# Surrogate-model predictions (not simulated directly)

ML-r2SCAN+rVV10 run on Rb4La3SbS8 in R-3m (remark: without LO-TO splitting) finished: highest optical phonon frequency at Γ = 263 cm⁻¹
ML-DFT (r2SCAN) run on Mg2Ru2Sn in P4/mbm (remark: without LO-TO splitting) finished: highest optical phonon frequency at Γ = 316 cm⁻¹
ML-DFT (r2SCAN) run on Nb3Ba in contact with a-HfO2, with 2 O/nm² at the interface (remark: a learned potential made the glass; this method failed a lab check) finished: effective work function of the metal on the dielectric = 3.31 eV
ML-r2SCAN+rVV10 run on cubic BP(110) on top of hexagonal MnAs(10-11) (remark: this method failed a lab check) finished: work of separation (WoS) = 1.81 J/m²
ML-DFT (r2SCAN) run on ScCrB4 in Pbam, neutral missing scandium atom, at the Sc-rich extreme finished: E_form = 5.47 eV
ML-DFT (r2SCAN) run on TcFe2 in Cmcm, (001) surface finished: DFT-r2SCAN adsorption energy of atomic hydrogen = -0.81 eV
ML-hybrid DFT (HSE06) run on titanium(IV) oxide (TiO2) in Pbcn, niobium substitutional on titanium (remark: further charges may be stable) finished: (+/0) defect level above the top of the valence band = 3.74 eV
ML-DFT (r2SCAN) run on Si5Ir2Pd3Ru3Pt2 in P4/mmm finished: bulk elastic modulus = 243 GPa
ML-hybrid DFT (HSE06) run on Cs2TlCoICl5 in I4/mmm finished: predicted electronic band gap = 1.29 eV
ML-r2SCAN+rVV10 with HSE06 band edges run on Sr2BiInSe5 in Cmc21, Bi vacancy, in the growth that favours it most (remark: further charges may be stable) finished: E_form (E_F at midgap) = 1.27 eV
ML-DFT (r2SCAN) run on scandium orthoarsenate (ScAsO4) in I41/a, As–Sc antisite pair, charge: 0 finished: energy required to interchange two atoms on nearby lattice sites = 3.94 eV
ML-DFT (r2SCAN) run on In in I4/mmm, dilute Ir solute finished: solution enthalpy referenced to the pure solute element = 0.75 eV
an ML model of a learned potential run on As23Si20Ga8Te44Se5 glass finished: specific mass = 4.56 g/cm3
ML-r2SCANh run on K5V2O8 in P-1 finished: formation energy = -2.29 eV per atom
ML-r2SCAN+rVV10 run on hexagonal WS2(0001) on top of hcp Lu(0001) (remark: this method failed a lab check) finished: work of separation (WoS) = 1.68 J/m²
ML-r2SCAN+rVV10 run on TaFeSe3 homobilayer (remark: this method failed a lab check) finished: reversible work of separation per unit interface area = 0.314 J/m²
ML-r2SCAN+rVV10 run on Sb23Ge18In4Se55 glass (remark: a learned potential made the glass) finished: energy of formation from the elements = -0.18 eV per atom
ML-r2SCAN+rVV10 with HSE06 band edges run on Rh(111) on NaCl(110) (rock salt structure) finished: Schottky barrier to the conduction band = 2.81 eV
ML-DFT-PBEsol run on B3AsIr10Rh6 in I4/mmm finished: bulk elastic modulus = 318 GPa
ML-r2SCAN and r2SCAN+rVV10 run on Li4Tm3BiTe8 in R-3m finished: electronic part of the relative permittivity (ε_el) = 8.6
ML-r2SCAN, quasi-harmonic to first order run on CdGa4As4S in R3m finished: α_V/3 at 300 K (r2SCAN) = 6.3 10⁻⁶/K
ML-DFT (r2SCAN) run on FrLi5(BO3)2 in Pm (remark: without LO-TO splitting) finished: highest optical phonon frequency at Γ = 1317 cm⁻¹
ML-DFT (r2SCAN) run on fluorine in tantalum at 500 K finished: free energy change per solute atom on segregation from the bulk to grain boundaries = -1.46 eV
ML-r2SCAN+rVV10 with HSE06 band edges run on tetragonal MgF2(101)/β-ZrMo2O8(20-1) heterointerface finished: valence band lineup (film measured from the substrate) = -1.89 eV